Surrogate-model predictions

* monoclinic HfO2 [P21/c], W on the Hf sublattice and C on the O sublattice side by side: surrogate HSE06 (remark: shallow levels aren't counted) 0/-1 level, VBM-referenced 3.77 eV